{"formula": "SrBeSiO4", "sg": "No. 91", "xc": "ML-DFT-r2SCAN", "E_form [eV atom⁻¹]": -3.06}
{"formula": "CdGa4Sb4Se", "sg": "No. 160", "case": "H interstitial defect (H_i), optimal growth conditions for forming the defect", "xc": "ML-r²SCAN+rVV10 with HSE06 band edges", "remark": "further charges may be stable", "formation energy (E_F = E_g/2) [eV]": 1.84}
{"formula": "ZnCo2O4", "sg": "No. 227", "xc": "ML-DFT-r2SCAN", "remark": "without LO-TO splitting", "highest optical phonon frequency at Γ [cm^-1]": 710}
{"formula": "SiC", "sg": "No. 160", "case": "Cu on the C site (Cu_C)", "xc": "ML-DFT-HSE06", "remark": "further charges may be stable", "transition level ε(+/0) measured from the VBM [eV]": 1.03}
{"formula": "monolayer PtSe2 contacted by TiN(100)", "xc": "ML-r²SCAN+rVV10 with HSE06 band edges", "remark": "this method failed a lab check", "electron Schottky barrier [eV]": 0.49}
{"formula": "Cu3Au(111) on B-ended ScB2(0001) (aluminium diboride structure)", "xc": "ML-r²SCAN+rVV10", "remark": "this method failed a lab check", "work of interfacial separation per unit area [J m⁻²]": 3.75}
{"formula": "V21Cr3O16", "sg": "No. 139", "case": "(001)-oriented surface", "xc": "ML-RPBE", "E_ads(Cl) from RPBE [eV]": -1.27}
{"formula": "Ca3Co on amorphous ZrO2", "xc": "ML-DFT-r2SCAN", "remark": "a learned potential made the glass; this method failed a lab check", "effective work function of the metal on the dielectric [eV]": 3.55}